Machine-learning estimates, not calculations

Pm-3m YB6(111) on I4/m Ti5Te4(100) by ML-estimated r2SCAN+rVV10 => separation work 0.61 J/m^2
cubic HoTe (100)/trigonal La2O2S (01-11) junction by ML-estimated r2SCAN+rVV10 (remark: this method failed a lab check: work of separation) => separation work 0.75 J/m^2
cubic Si (100)/rhombohedral Bi2GeTe4 (0001) junction by ML-estimated r2SCAN+rVV10 => separation work 0.74 J/m^2
Pm-3m YPt3(110) on I4/mmm TiAl3(112) by ML-estimated r2SCAN+rVV10 => separation work 4.61 J/m^2
orthorhombic RbO (011)/rhombohedral CdCl2 (0001) junction by ML-estimated r2SCAN+rVV10 => separation work 0.24 J/m^2
LiTaO3 (11−20)/CuAu (101) interface by ML-estimated r2SCAN+rVV10 (remark: this method failed a lab check: a work of adhesion's change between two substrates) => ideal work of separation (W_sep) 1.12 J/m^2
trigonal SrMg2Sb2 (0001)/cubic SrF2 (111) junction by ML-estimated r2SCAN+rVV10 => separation work 0.61 J/m^2
tetragonal Sn (110)/cubic ZnTe (110) junction by ML-estimated r2SCAN+rVV10 (remark: this method failed a lab check: work of separation) => separation work 0.62 J/m^2
NaF (001)/Ca (111) interface by ML-estimated r2SCAN+rVV10 (remark: this method failed a lab check: a work of adhesion's change between two substrates) => ideal work of separation (W_sep) 0.36 J/m^2
tetragonal PdHg (101)/orthorhombic YGe3 (021) junction by ML-estimated r2SCAN+rVV10 => separation work 2.09 J/m^2
full-Heusler Co2FeSi (110)/Th3P4-type Th3Sb4 (110) junction by ML-estimated r2SCAN+rVV10 (remark: this method failed a lab check: work of separation) => separation work 2.22 J/m^2
bct In (001)/hexagonal BaNiO3 (11-20) junction by ML-estimated r2SCAN+rVV10 (remark: this method failed a lab check: work of separation) => separation work 1.42 J/m^2
B2 PrCd (110)/trigonal PtSe2 (0001) junction by ML-estimated r2SCAN+rVV10 => separation work 1.53 J/m^2
Fm-3m Rh2P(111) on Fm-3m LiF(100) by ML-estimated r2SCAN+rVV10 (remark: this method failed a lab check: work of separation) => separation work 0.36 J/m^2
Pm-3m VIr3(100) on Pm-3m ZrRu(111) by ML-estimated r2SCAN+rVV10 => separation work 5.37 J/m^2
C2/m Pt3Si(110) on Cmc21 Al4CO4(010) by ML-estimated r2SCAN+rVV10 (remark: this method failed a lab check: work of separation) => separation work 1.57 J/m^2